Neural-network predictions:

With ML-r²SCAN and HSE06, we obtain for CAsOF7 (Cmm2) a static dielectric constant ε_0 of 3.6.
Calculations on glassy Ge0.12Sb0.03Se0.85 with ML-r²SCAN+D3 (remark: a learned potential made the glass) yield a predicted E_g excluding tail states of 1.6 eV.
With ML-r²SCAN+rVV10, we obtain for In4Ba4TeSe3I4 (R3m, No. 160) (300 K) a κ_lat without phonon-isotope scattering of 0.5 W/(m·K).
With ML-r²SCAN+rVV10, we obtain for Te(10-10) on top of CdAl2C2(0001) (P-3m1) (remark: this method failed a lab check) an interface separation energy of 0.6 J/m^2.
With ML-r²SCAN+rVV10, we obtain for glassy Mg0.69Ta0.31O1.465 (remark: a learned potential made the glass) a formation energy per atom of -3.0 eV/atom.
With ML-r²SCAN, quasi-harmonic to first order, we obtain for VP (Fm-3m) a r2SCAN-calculated average linear thermal expansivity at T = 300 K of 9 ×10⁻⁶ K⁻¹.
With ML-r2SCAN, we obtain for Fr2RbRhF6 (Fm-3m) an E_f of -2.6 eV/atom.
Calculations on the (112) surface of Sc6SiC4 (I4/mmm) with ML-PBEsol yield a work function φ of 3.1 eV.